Calculated results with some random noise added

4H-SiC, first-neighbour pair formed by the P_C substitutional defect and an interstitial C atom
functional: approximate HSE06
binding energy (positive if they attract) (P_C(+1) + C_i(+1) → P_C–C_i(+2)): -0.58 eV